{"formula": "Cu host with O solute at T = 500 K", "xc": "ML-r2SCAN", "grain-boundary segregation free energy ΔG_seg [eV]": -0.87}
{"formula": "Rh host with Pt solute at T = 600 K", "xc": "ML-r2SCAN", "grain-boundary segregation free energy ΔG_seg [eV]": -0.22}
{"formula": "N in Cu at 900 K", "xc": "ML-r2SCAN", "grain-boundary segregation free energy ΔG_seg [eV]": -0.56}
{"formula": "Ca in Cu at 750 K", "xc": "ML-r2SCAN", "grain-boundary segregation free energy ΔG_seg [eV]": -1.34}
{"formula": "Cu host with Li solute at T = 500 K", "xc": "ML-r2SCAN", "grain-boundary segregation free energy ΔG_seg [eV]": -0.25}
{"formula": "Tc in Co at 650 K", "xc": "ML-r2SCAN", "grain-boundary segregation free energy ΔG_seg [eV]": -0.24}
{"formula": "V in Pt at 550 K", "xc": "ML-r2SCAN", "grain-boundary segregation free energy ΔG_seg [eV]": 0.00}
{"formula": "Zn in an hcp Co matrix (T = 600 K)", "xc": "ML-r2SCAN", "grain-boundary segregation free energy ΔG_seg [eV]": -0.13}